These calculated values have been blurred a little, so none is exact

Calculations on the first-neighbour pair formed by interstitial N and an interstitial N atom in 4H-SiC with approximate HSE06 (remark: the host may rearrange around N_i–N_i(+2)) yield a ε(+2/0) referenced to the valence band edge of 2.21 eV.
Calculations on a complex of F in place of one O atom and Y on the Al site in alpha-Al2O3 (R-3c) with approximate HSE06 (remark: some electrons of F_O–Y_Al(-2) may be the host's own) yield a ε(-1/-2) − E_V of 7.13 eV.
Calculations on the Ta_Hf-Y_Hf pair in HfZrO4 (Pc) (an ordered alloy) with approximate HSE06 yield a 0/-1 thermodynamic level (from VBM) of 5.25 eV.
With approximate HSE06, we obtain for a nearest-neighbor pair of Fe replacing a Ga atom and a C atom occupying an O site in monoclinic Ga2O3 a -1/-2 level relative to the VBM of 4 eV.
Calculations on S in place of one O atom beside substitutional Lu on the Hf sublattice in monoclinic HfO2 (P21/c) with approximate HSE06 (remark: a level of Lu_Hf–S_O may be missing) yield a transition level above valence band (+1/-1) of 2.98 eV.
With approximate HSE06, we obtain for a nearest-neighbor pair of Hf on the Al site and substitutional Hf on the Al sublattice in wurtzite AlN a thermodynamic 0/-1 level above the valence band of 4.72 eV.
With approximate HSE06, we obtain for P on Se's site next to a vacancy of Se in bulk 2H-WSe2 a ε(0/-1) − E_V of 0.47 eV.
Calculations on a vacant Ca site next to a Ca vacancy in fluorite CaF2 with approximate HSE06 (remark: the host may rearrange around v_Ca–v_Ca(0); the host may rearrange around v_Ca–v_Ca(-1)) yield a transition level for 0/-1 relative to the VBM of 1.72 eV.
With approximate HSE06, we obtain for the As_Te substitutional defect next to a single As atom replacing Te in zinc-blende CdTe (remark: a lower state of As_Te–As_Te(-1) may be missing) a -1/-2 thermodynamic level (from VBM) of 0.85 eV.
Calculations on Zr on Y's site next to a vacancy of O in C-type Y2O3 with approximate HSE06 yield a transition level above valence band (+3/+2) of 2.96 eV.
With approximate HSE06, we obtain for substitutional Mg on the Si site as a nearest neighbour of Al on the Si sublattice in β-Si3N4 a ε(-2/-3) referenced to the valence band edge of 2.63 eV.
Calculations on F on N's site next to P on N's site in wurtzite GaN with approximate HSE06 yield an energy of the +2/0 transition above the valence band top of 2.11 eV.
Calculations on the Ca_La-Sr_La pair in rhombohedral LaAlO3 with approximate HSE06 yield a transition level above valence band (-1/-2) of 0.33 eV.